Estimated by a model fitted to DFT

## PtCoO2(0001) on V3Si(100)
ML-estimated r²SCAN+rVV10 results
work of separation: 6.54 J/m²

## Ca(110) on CsICl2(01-12)
ML-estimated r²SCAN+rVV10 results
remark: this method failed a lab check: work of separation
work of separation: 2.67 J/m²

## PtGe(101) on CuCl(110)
ML-estimated r²SCAN+rVV10 results
remark: this method failed a lab check: work of separation
work of separation: 0.96 J/m²

## Mo(110) on C-ended Ti3AlC(001) (antiperovskite structure)
ML-estimated r²SCAN+rVV10 results
remark: this method has passed no lab check, and failed one on pairs that react
work of separation: 4.38 J/m²

## Hf5Al3N(0001) on Sc2C(0001)
ML-estimated r²SCAN+rVV10 results
work of separation: 2.81 J/m²

## Sb2Se3(100) on ThOS(001)
ML-estimated r²SCAN+rVV10 results
work of separation: 0.39 J/m²

## ErMg(110) on La2O2Te(103)
ML-estimated r²SCAN+rVV10 results
remark: this method failed a lab check: work of separation
work of separation: 1.31 J/m²

## ThN(100) on Ta3S2(010)
ML-estimated r²SCAN+rVV10 results
work of separation: 1.53 J/m²

## LaGa2(0001) on ScB12(100)
ML-estimated r²SCAN+rVV10 results
work of separation: 2.99 J/m²

## TiC(100) on ScPdSb(110)
ML-estimated r²SCAN+rVV10 results
remark: this method failed a lab check: work of separation
work of separation: 1.68 J/m²

## Fm-3m Rh2P(100) on P63mc BeO(0001)A
ML-estimated r²SCAN+rVV10 results
remark: this method failed a lab check: work of separation
work of separation: 1.36 J/m²

## R-3m RbLaS2(10-14) on Fddd Sc2Te3(001)
ML-estimated r²SCAN+rVV10 results
work of separation: 0.49 J/m²

## Zr5Al3C(10-10) on Li(110)
ML-estimated r²SCAN+rVV10 results
work of separation: 1.74 J/m²

## Pd(100) on CaUO4(01-12)
ML-estimated r²SCAN+rVV10 results
remark: this method failed a lab check: work of separation
work of separation: 1.25 J/m²

## Pd3Te2(010) on Ba3SnO(100)
ML-estimated r²SCAN+rVV10 results
work of separation: 1.88 J/m²

## V2AlC(0001) on ferroelectric orthorhombic HfO2(100)
ML-estimated r²SCAN+rVV10 results
remark: this method failed a lab check: work of separation
work of separation: 2.55 J/m²